CsTmSnS$_4$ (P2$_1$2$_1$2$_1$, orthorhombic) | ML-r2SCAN+rVV10 | phonon free energy F$_{ph}$(50 K) 31.3 meV per atom